Calculated results with some random noise added

At the approximate HSE06 level, Si at a Hf site next to a Ta atom occupying a Hf site in HfO2 in Pca21 shows a -1/-2 ionization level above the VBM of 5.24 eV. At the approximate HSE06 level, a tin atom occupying a gallium site paired with a V_N vacancy in wurtzite GaN shows a transition level above valence band (+2/+1) of 2.88 eV.